Estimates, from a fitted model

Columns: ML-estimated highest Γ-point phonon frequency [cm⁻¹]; ML-estimated Debye temperature θ_D [K]; ML-estimated bulk modulus [GPa]; ML-estimated volume per atom [Å³]
CuH2C [I-4] = 2800, 356, 29.8, 9.05
RbHC4O4Ag2 = 2400, 230, 31.3, 13.92
HfCaSe2O5 = 780, 288, 59, 15.99
Ca0.93Sr0.07LiF3 = 470, 528, 75, 11.29
Al2Er2H2O5 = 1200, 554, 152, 10.40
ReTl2F6 = 590, 158, 31.1, 16.62
Ta2FeSe6 = 270, 191, 40.1, 21.6
GeO = 570, 380, 39.6, 15.04
K2Sr(TiO3)2 = 810, 433, 88, 14.40
Rb2CdGeS4 = 410, 195, 23.5, 27.7
Ga1.1Fe0.9O3 = 700, 580, 209, 10.29
Ag2Ni(WO4)2 = 900, 264, 93, 12.49
RbV2O5 = 1000, 325, 40.6, 15.69
Hf4Er2GeN6 = 610, 436, 204, 12.95
ZnNb2Sr3Se9 = 290, 212, 47.4, 25.7
Pb0.95Sr0.05O1.968 = 640, 295, 140, 13.91
MgCa2TeSe6 = 270, 233, 40.8, 26.0
tetragonal FeSe0.47S0.53 [P4/nmm, no. 129] = 360, 227, 34.6, 18.16
Gd0.8Eu0.2Sb = 160, 213, 58, 30.6
RbCdCO3I = 1500, 193, 29.5, 21.3
NdYSe3 = 220, 243, 69, 25.9
Ni9Co3Y2S7 = 370, 373, 133, 13.91
InCl3 = 310, 166, 13.4, 26.5
Nb(RhCl)2 = 370, 228, 63, 18.15
tetragonal PdF1.6H0.4 [P42/mnm, no. 136] = 1200, 246, 69, 12.25
AlBr6Sb = 380, 119, 9.3, 34.6
YCsS2 = 280, 268, 46.1, 28.8
monoclinic Sr2Fe0.97Te0.8188C0.0712O6 [C2/m, no. 12] = 810, 437, 155, 12.43
CoBr3 = 280, 147, 14.9, 26.4
PTe = 330, 195, 25.8, 26.3
Cr4MnO10 = 820, 542, 133, 11.06
CuTi2Gd2O8 = 780, 444, 152, 11.98